A fitted model's guesses for real and hypothetical materials (not first-principles results):

1. MnFe₃N₄ [R3m]: ML-r2SCAN Drude plasma frequency 1.77 eV
2. Ti₄PdY₃ [P4/mmm]: ML-r2SCAN Drude plasma frequency 2.23 eV
3. VFe₅Pt₄ [P4/mmm]: ML-r2SCAN Drude plasma frequency 4.84 eV
4. Hf₆Ti₆B₃N₄ [Pbam]: ML-r2SCAN Drude plasma frequency 2.48 eV